Machine-learning estimates for materials that may not exist

When HfZrSe₆ (Im-3m) is calculated with ML-r²SCAN and r²SCAN+rVV10, the electronic permittivity is 12.4.
When KLiMo₂O₄ (C2/m) is calculated with ML-PBEsol+U, the electronic permittivity is 4.91.
When MoO(OH) (R-3m) is calculated with ML-r²SCAN+U and HSE06, the electronic permittivity is 4.36.
When ScBCO (P6₃mc) is calculated with ML-r2SCAN, the electronic permittivity by r2SCAN is 8.2.
When Sr₃GdCNAt₂ (Pnma) is calculated with ML-r2SCAN, the electronic permittivity is 6.32.
We ran ML-HSE06 on C20H14Br2O2 (P-1) and found that its electronic permittivity is 3.14.
We ran ML-r²SCAN+U and HSE06 on Rb₄MgNi₃F₁₂ (R-3m) and found that its electronic permittivity is 2.23.
We ran ML-HSE06 on GaAl₄P₅ (Cmc2₁) and found that its electronic permittivity is 7.56.
We ran ML-HSE06 on BaMgSnS₄ (P-1) and found that its electronic permittivity is 4.40.
When NaDyMo₂O₈ (P6₃/mmc) is calculated with ML-r2SCAN, the electronic permittivity by r2SCAN is 3.35.
When Ca₆Hf₇Se₁₀S₁₂ (C222₁) is calculated with ML-r²SCAN and r²SCAN+rVV10, the electronic permittivity is 7.47.
When Ca5Cd2Co3O20 (C2/c) is calculated with ML-PBE0, the electronic permittivity is 4.68.
When Cu₃TaTeSe₂S (Cm) is calculated with ML-HSE06, the electronic permittivity is 6.36.
When C₁₆H₁₄F₃NO₃ (P-1) is calculated with ML-r²SCAN+rVV10 and HSE06, the electronic permittivity is 2.74.
When Sr6MnTl(BO3)6 (P-1) is calculated with ML-HSE06, the electronic permittivity is 3.18.
When GaZrF₇ (C2/m) is calculated with ML-r2SCAN, the electronic permittivity is 2.34.
When MgH2 (Pa-3) is calculated with ML-r2SCAN, the electronic permittivity by r2SCAN is 4.14.
When Nb6Zn3Cd6SeO23 (P21) is calculated with ML-r2SCAN, the electronic permittivity is 5.11.
We ran ML-r2SCAN on Sc₂O₂(GeN₂) (Cmce) and found that its electronic permittivity by r2SCAN is 5.84.
When CdGa2Se2S2 (P1) is calculated with ML-HSE06, the electronic permittivity is 5.73.
We ran ML-r²SCAN and r²SCAN+rVV10 on Li₃Zn₂Ga₇S₈O₆ (I-42d) and found that its electronic permittivity is 4.38.
We ran ML-r²SCAN and r²SCAN+rVV10 on CdInSbTe (I2₁2₁2₁) and found that its electronic permittivity is 11.2.
When CaPdSeO₆ (P312) is calculated with ML-HSE06, the electronic permittivity is 4.52.
When Sr₄GeTe₅ (I4) is calculated with ML-r2SCAN, the electronic permittivity by r2SCAN is 6.79.
We ran ML-HSE06 on NpMo₅O₁₆ (P2) and found that its electronic permittivity is 5.54.
We ran ML-HSE06 on CoC₆O₂S₆H₈ (C2/m) and found that its electronic permittivity is 3.68.
We ran ML-r²SCANh on ZnTiMoO6 (P-1) and found that its electronic permittivity is 5.04.
When Cu₃TaSeS₃ (R3m) is calculated with ML-r2SCAN, the electronic permittivity is 5.94.
When trilithium borate (P4₂/mnm) is calculated with ML-HSE06, the electronic permittivity is 2.48.
When K₂YBiO₆ (R-3) is calculated with ML-HSE06, the electronic permittivity is 3.74.
When La₆TeO₁₂ (R-3) is calculated with ML-r2SCAN, the electronic permittivity is 4.08.
When Cu₃CoF₈ (P1) is calculated with ML-r²SCAN+U and HSE06, the electronic permittivity is 2.42.